Surrogate-model predictions

estimated HSE06 run on 4H-SiC, one Mg atom in place of a host Si atom directly beside the F-on-C substitution (remark: shallow levels aren't counted) finished: thermodynamic charge transition level (+1/0) from the valence band = 1.83 eV
ML-estimated HSE06 run on Si, +2 state of Zr(i), diamond-cubic finished: activation energy for migration = 1.9 eV
ML-HSE06 run on m-ZrO2, Be on Zr's site next to interstitial Co finished: binding energy of the 0 complex = 2.2 eV
ML-estimated HSE06 run on zircon-type ZrSiO4, complex of beryllium replacing a zirconium atom and indium in place of one silicon atom finished: Fermi-level-dependent binding energy at mid-gap = -0.15 eV
ML-estimated HSE06 run on h-BN (P63/mmc), complex of substitutional Cl on the N sublattice and Zn on the B site finished: binding energy at E_F = the valence band's top = 1.63 eV
ML-estimated HSE06 run on HfSiO4 (I41/amd), nearest-neighbor pair of Na at a Si site and a Fe_Hf substitution finished: energy lowering upon pairing, Fe_Hf(-1) + Na_Si(0) → Fe_Hf–Na_Si(-1) = 1.4 eV
ML-predicted HSE06 run on bixbyite In2O3 (Ia-3), Ag in place of one In atom paired with Si replacing an In atom finished: binding energy (positive if they attract) (Fermi level at mid-gap) = 0.98 eV
surrogate HSE06 run on rutile TiO2 (P42/mnm), N in place of one O atom paired with Zr replacing a Ti atom finished: defect-pair binding energy for N_O(+4) + Zr_Ti(0) → N_O–Zr_Ti(+4) = -0.13 eV
ML-HSE06 run on α-Al2O3, substitutional B on the Al sublattice next to substitutional Ge on the Al sublattice finished: fixed-charge binding energy (q = -3) = 0.64 eV
ML-estimated HSE06 run on hexagonal GaN, substitutional Zr on the Ga site as a nearest neighbour of the As_N substitutional defect finished: Fermi-level-dependent binding energy at the conduction band's bottom = -0.14 eV
ML-estimated HSE06 run on wurtzite ZnO (P63mc), F-on-O substitution and a single Cr interstitial side by side finished: neutral complex dissociation energy = 0.1 eV
ML-HSE06 run on diamond, nearest-neighbor pair of a manganese atom at an interstitial site and interstitial manganese (remark: shallow levels aren't counted) finished: transition level above valence band (+1/0) = 3.7 eV
ML-estimated HSE06 run on monoclinic HfO2 (P21/c), O interstitial beside a K_Hf substitution (remark: shallow levels aren't counted) finished: position of the -3/-5 level above the VBM = 3.14 eV
estimated HSE06 run on β-Ga2O3, Na-on-Ga substitution and one As atom in place of a host O atom on neighbouring sites finished: binding energy of the -3 complex = -0.81 eV
surrogate HSE06 run on zinc-blende GaAs (F-43m), Al at a Ga site paired with Mg in place of one Ga atom finished: binding energy of the -1 complex = -0.01 eV
ML-estimated r2SCAN run on bixbyite Sc2O3, vacancy-mediated Br_O (V_O partner) in the +1 charge state finished: migration barrier = 2.98 eV
ML-estimated HSE06 run on wurtzite AlN (P63mc), empty N lattice site and one Cl atom in place of a host N atom side by side finished: pair binding energy (Cl_N(+2) + v_N(+3) → Cl_N–v_N(+5)) = -2.08 eV
ML-estimated HSE06 run on wurtzite BeO, nearest-neighbor pair of an extra, interstitial chromium atom and tantalum on the beryllium site finished: binding energy (positive if they attract) (Ta_Be(+1) + Cr_i(+1) → Ta_Be–Cr_i(+2)) = 0.2 eV
ML-predicted r2SCAN run on GaSb (F-43m), Re migration by the vacancy mechanism, zinc-blende, on Ga's site, paired with a vacancy of Ga, charge +1 finished: migration enthalpy = 1.92 eV
estimated HSE06 run on bixbyite Y2O3, interstitial Sc atom in charge state +3 finished: migration barrier = 1.71 eV
estimated r2SCAN run on Si3N4, Zn_i in charge state 0, β-phase finished: migration enthalpy = 0.14 eV
ML-HSE06 run on tetragonal SrTiO3, Si on the Ti sublattice in the first coordination shell of Na on the Ti sublattice (remark: shallow levels aren't counted) finished: -1/-3 ionization level above the VBM = 1.18 eV
ML-estimated HSE06 run on diamond-cubic Ge (Fd-3m), Cl_i interstitial beside an As_Ge substitution finished: binding energy evaluated at the valence band's top = -0.15 eV
surrogate r2SCAN run on InGaZnO4, mobile interstitial Bi in the +5 charge state, ordered crystalline finished: hopping barrier for long-range diffusion = 1.98 eV